Surrogate-model predictions

* Ni₂B(101) with a hexagonal NbN(101̄1) overlayer: ML-predicted r2SCAN+rVV10 work of separation 4.06 J/m²
* Pd(001)/Ta₂C(0001) stack: ML-predicted r2SCAN+rVV10 (remark: this method has passed no lab check, and failed one on pairs that react) work of separation 5.87 J/m²